Estimated by a model fitted to DFT

surrogate HSE06 run on bixbyite In2O3, Si on In's site next to interstitial Co finished: Fermi-level-dependent binding energy at mid-gap = -0.03 eV
ML-HSE06 run on fluorite CaF2, substitutional C on the F sublattice next to an extra, interstitial Ni atom finished: binding energy (positive if they attract) (between neutral defects) = 2.56 eV
estimated HSE06 run on wurtzite AlN [P63mc], complex of B on the Al site and a Na interstitial (remark: shallow levels aren't counted) finished: transition level above valence band (+1/-1) = 5.2 eV
surrogate HSE06 run on zinc-blende GaAs, Ge at a site normally held by Ga paired with the Ga-on-As substitution at nearest-neighbour distance finished: neutral binding energy = 1.75 eV